AgMg(110)–PtSi(111) interface; ML-r2SCAN+rVV10 (remark: this method failed a lab check); work of separation 2.24 J/m²
In(101)–Ti-terminated PbTiO3(100) interface; ML-r2SCAN+rVV10 (remark: this method failed a lab check); work of separation 0.69 J/m²
Al3Sc(111)–OsB2(110) interface; ML-r2SCAN+rVV10 (remark: this method failed a lab check); work of separation 3.27 J/m²
Al3Sc(111) on HfO2(001) (baddeleyite structure); ML-r2SCAN+rVV10 (remark: this method failed a lab check); work of separation 1.46 J/m²
Cu3Au(111)–NbC(110) interface; ML-r2SCAN+rVV10 (remark: this method failed a lab check); work of separation 3.21 J/m²
W(110)–N-terminated Ta2N(−12−11) interface; ML-r2SCAN+rVV10 (remark: this method failed a lab check); work of separation 4.41 J/m²
CuAu(101)–YTaO4(010) interface; ML-r2SCAN+rVV10 (remark: this method failed a lab check); work of separation 0.58 J/m²
Ni(111) on TiSi2(001) (C49 structure); ML-r2SCAN+rVV10 (remark: this method failed a lab check); work of separation 4.33 J/m²
Cu(001)–WB(112) interface; ML-r2SCAN+rVV10 (remark: this method failed a lab check); work of separation 3.58 J/m²
TiAl(101)–WB(112) interface; ML-r2SCAN+rVV10 (remark: this method failed a lab check); work of separation 4.10 J/m²
TiN(001)–Al-terminated Ta2AlC(0001) interface; ML-r2SCAN+rVV10 (remark: this method failed a lab check); work of separation 1.76 J/m²
Sb(0001)–MoB(110) interface; ML-r2SCAN+rVV10 (remark: this method failed a lab check); work of separation 1.25 J/m²